Output of a DFT surrogate for possibly hypothetical materials:

(010)-oriented Nb<sub>8</sub>MnSr<sub>2</sub>Ba<sub>6</sub> surface [Imma, No. 74]
functional: an ML model of the study of adsorption in HSE06+D4 (starting from r²SCAN's structures)
energy change on sulfur adsorption using the HSE06 hybrid functional with Grimme's D4 dispersion: -3.20 eV

IrP3 [Im-3], Si on P's site
functional: ML-r²SCAN with HSE06 band edges
remark: further charges may be stable
transition level ε(1-/0) measured from the VBM: 0.00 eV

Hf<sub>5</sub>SiN<sub>3</sub> [Pc, No. 7]
functional: ML-r²SCAN
heat of formation: -1.45 eV atom⁻¹

CoMo<sub>12</sub>Ta<sub>3</sub> [Pm-3m, No. 221]
functional: ML-r²SCAN
intraband plasma frequency: 4.53 eV

SnZr<sub>2</sub>O<sub>5</sub> [P-1, No. 2], migration of the Zr interstitial, ion charge: 2, path: the easiest
functional: ML-r²SCAN on a learned potential's paths
migration barrier E<sub>m</sub>: 1.88 eV

fcc Ag, dilute Sn solute
functional: ML-r²SCAN
impurity solution energy relative to its pure element: 0.04 eV

BiCa<sub>2</sub>Y [P4/mmm, No. 123]
functional: ML-r²SCAN+rVV10
incompressibility: 37.8 GPa

Sn<sub>4</sub>Pd<sub>4</sub>Ba<sub>3</sub> [Immm, No. 71]
functional: ML-r²SCAN
predicted band gap: 0.00 eV

ScTa2N2 [R-3m]
functional: ML-r²SCAN
remark: without LO-TO splitting
ω<sub>max</sub>(Γ): 583 1/cm

a-SiO<sub>2</sub>-CaO-ZnO-P<sub>2</sub>O<sub>5</sub> (molar ratio 36.3:31.9:22:9.9)
functional: ML-r²SCAN+rVV10
remark: a learned potential made the glass
mass per unit volume: 3.13 g cm⁻³

NaLiSe [Pnma], Se on Na's site
functional: ML-HSE06
remark: further charges may be stable
transition level ε(1-/0) measured from the VBM: 1.58 eV

DyMg2In3 [Cmmm], (111) surface
functional: ML-r²SCAN
surface energy per unit area: 0.83 J m-2